Task: estimate the ML-r2SCAN+rVV10 result for R-3m RbNdSe2(10-11) on Pm-3m BaSnO3(110) (remark: this method failed a lab check).
Answer: work of separation W_sep 0.8 J/m2

Task: estimate the ML-r2SCAN result for Y₂Al₃Ga₄Ni₈Ge₉Pd₄ (P-4m2, tetragonal).
Answer: estimated energy band gap 0.0 eV